Machine-learning estimates, not calculations

1. 4H-SiC, extra, interstitial C atom paired with an extra, interstitial Cr atom: surrogate HSE06 binding energy (positive if they attract) (C_i(0) + Cr_i(+1) → C_i–Cr_i(+1)) 2.32 eV
2. GeO2 (P42/mnm), I_int in the -1 charge state, rutile: ML-estimated r2SCAN migration barrier 0.8 eV
3. zinc-blende ZnS, Mo_Zn-P_Zn complex: ML-predicted HSE06 binding energy of the +3 complex -0.7 eV
4. HfZrO4 (Pc), first-neighbour pair formed by Sc at a site normally held by Zr and the As-on-Zr substitution, an ordered alloy: ML-estimated HSE06 association energy for As_Zr(+1) + Sc_Zr(-1) → As_Zr–Sc_Zr(0) 0.29 eV
5. HfO2 (Pca21), Ta substituting for Hf next to interstitial Mn: ML-HSE06 binding energy (attraction positive) for Ta_Hf(+1) + Mn_i(+4) → Ta_Hf–Mn_i(+5) -0.45 eV
6. silicon, K at a site normally held by Si adjacent to one Pd atom in place of a host Si atom: ML-predicted HSE06 (remark: shallow levels aren't counted) depth of the 0/-1 level below the CBM 0.44 eV
7. wurtzite GaN (P63mc), molybdenum on the gallium site next to a beryllium atom at an interstitial site: surrogate HSE06 defect-pair binding energy for Mo_Ga(+3) + Be_i(+2) → Mo_Ga–Be_i(+5) -2.41 eV
8. zinc-blende CdTe (F-43m), interstitial Co atom with F substituting for Te as its nearest neighbour: ML-predicted HSE06 binding energy at E_F = the valence band's top -0.27 eV
9. β-Ga2O3 (C2/m), extra, interstitial C atom paired with a F interstitial: surrogate HSE06 association energy for C_i(+2) + F_i(0) → C_i–F_i(+2) 0.69 eV
10. InGaZnO4 (P2/m), first-neighbour pair formed by Fe at a site normally held by Zn and a single In vacancy, an ordered alloy: ML-predicted HSE06 (remark: shallow levels aren't counted) ε(+2/+1) − E_V 0.02 eV
11. cubic Y2O3 (Ia-3), first-neighbour pair formed by S occupying one O site and Ca substituting for Y: surrogate HSE06 defect-pair binding energy for Ca_Y(-1) + S_O(+2) → Ca_Y–S_O(+1) 1.11 eV
12. Y3Al5O12 (Ia-3d), Sn migration by the interstitial mechanism, garnet, charge +2: estimated HSE06 migration barrier 0.94 eV